Neither calculated nor measured, every value below is a machine-learned model's estimate of what the named method would find. Some random noise has been added.

ML-predicted r2SCAN | an interstitial Mn atom at the interface of Si(111) with an overlayer of NbAu$_{2}$ (remark: an idealized interface) | energy of segregation (dopant at the optimal interface site minus dopant in the semiconductor) | -1.77 eV
According to ML-predicted r2SCAN, the segregation energy (energy change on moving the dopant from inside the semiconductor to its most stable interface site) for interstitial Ta at the boundary between Si(110) and a film of Y (remark: an idealized interface) equals -3.54 eV.
ML-predicted r2SCAN predicts the interfacial dopant segregation energy for the Zn interstitial at the buried interface of Ir$_{2}$Si-covered SiGe(100) (remark: an idealized interface) to be about -2.2 eV.
For the PdGe/Si(100) heterointerface hosting Ga at a site normally held by Si (remark: an idealized interface), the solute segregation energy (energy with the dopant at its preferred interface site less that with it in the semiconductor) expected from ML-predicted r2SCAN is -0.8 eV.
Applied to a single Al interstitial at the junction of VGe$_{2}$ and Si(111) (remark: an idealized interface), ML-predicted r2SCAN gives the dopant segregation energy (best interface site relative to the semiconductor interior, negative if the interface is preferred) as about -2.9 eV.
Within the ML-predicted r2SCAN approximation, the interfacial segregation energy (energy at the preferred interface site, taking the semiconductor interior as zero) for HfO$_{1.22}$N$_{0.52}$ on SiGe(100) with Cr at an interstitial site at the interface (remark: an idealized interface; a learned potential made the glass) takes the value -1.0 eV.
Based on ML-predicted r2SCAN, the interface segregation energy (referenced to the dopant inside the semiconductor, negative if the best interface site attracts it) for an interface between Ti$_{2}$Pd$_{3}$ and SiGe(110) containing a substitutional As atom (remark: an idealized interface) is estimated at -0.48 eV.
The segregation energy (energy change on moving the dopant from inside the semiconductor to its most stable interface site) obtained with ML-predicted r2SCAN for Cu at an interstitial site at an interface site in the HfO$_{1.22}$N$_{0.52}$/SiGe(100) stack (remark: an idealized interface; a learned potential made the glass) is about -1.1 eV.
For reference, the ML-predicted r2SCAN interface segregation energy (referenced to the dopant inside the semiconductor, negative if the best interface site attracts it) for P on a host lattice site at the interface of Nb (bcc) on SiGe(100) (remark: an idealized interface) is -1.6 eV.
The table lists the ML-predicted r2SCAN bulk-to-interface transfer energy (dopant energy at the best interface site minus that in the semiconductor) for the Ta$_{0.7}$La$_{0.3}$O$_{2.2}$/Si(100) interface with one Mg atom in place of a host Si atom (remark: an idealized interface; a learned potential made the glass) as -1.1 eV.
Entry for the Cu interstitial at the interface of Si(100) with an overlayer of BaSi (remark: an idealized interface): ML-predicted r2SCAN interface segregation energy (lowest-energy interface site minus semiconductor bulk site) = -1.34 eV.
Entry for Al at an interstitial site at the interface that Ge(100) forms with La$_{5}$Si$_{3}$ (remark: an idealized interface): ML-predicted r2SCAN segregation energy (energy change on moving the dopant from inside the semiconductor to its most stable interface site) = -3.4 eV.
ML-predicted r2SCAN puts the interfacial segregation energy for Be on the Si sublattice at the plane of contact between Er$_{2}$Pt and Si(100) (remark: an idealized interface) at about -1.16 eV.
If ML-predicted r2SCAN is used for interstitial vanadium placed at the Be-on-Si(110) interface (remark: an idealized interface), the resulting bulk-to-interface transfer energy (dopant energy at the best interface site minus that in the semiconductor) is -2.1 eV.
Q: What is the ML-predicted r2SCAN segregation energy (minimum dopant energy over interface sites minus its energy within the semiconductor) for S at a site normally held by Ge at the Zr$_{3}$Si$_{2}$/Ge(111) interface (remark: an idealized interface)? A: -3.58 eV.
The value we adopt for the ML-predicted r2SCAN solute segregation energy (energy with the dopant at its preferred interface site less that with it in the semiconductor) of interstitial Ta at an interface site in the FeB$_{4}$/SiGe(100) stack (remark: an idealized interface) is -3.8 eV.
